{"compound": "monoclinic KYCoBr6", "space_group": "C2, #5", "system": "at 300 K", "method": "ML-r2SCAN+U", "lattice part of the thermal conductivity along c [W m⁻¹ K⁻¹]": 0.49}
{"compound": "monoclinic Cd8AuGe5", "space_group": "C2/m, #12", "method": "ML-r2SCAN meta-GGA", "R at λ = 650 nm [%]": 65.0}